# A fitted model's guesses for materials that may not exist (not first-principles results)

[ML-r²SCAN+rVV10] Ag2 Bi4 Zn3 [#29]: incompressibility = 58 GPa
[ML-DFT (r2SCAN)] KTl2CuI4 [P21/m]: incompressibility = 14.9 GPa
[ML-DFT (r2SCAN)] Mg4 Sc1 Zn5 [#123]: incompressibility = 62 GPa
[ML-DFT (r2SCAN)] La2 Pd3 [#71]: incompressibility = 83 GPa
[ML-DFT (r2SCAN)] Hf2 Os3 Zn1 [#194]: incompressibility = 236 GPa
[ML-DFT (r2SCAN)] Ba1 Dy6 O13 [#164]: incompressibility = 145 GPa
[ML-r²SCAN+rVV10] Ba1 In2 Se4 [#70]: incompressibility = 31.2 GPa
[ML-DFT (r2SCAN)] Bi2 Ni2 Sr1 [#12]: incompressibility = 60 GPa
[ML-DFT (r2SCAN)] Hf12 Mo1 N12 S16 Ta3 [#82]: incompressibility = 127 GPa
[ML-DFT (r2SCAN)] Ba1 Ga3 Rh1 [#107]: incompressibility = 64 GPa
[ML-DFT (r2SCAN)] B16 Ge1 Pt15 [#8]: incompressibility = 198 GPa
[ML-r²SCAN+rVV10] Bi1 Se6 Te2 [#2]: incompressibility = 20.6 GPa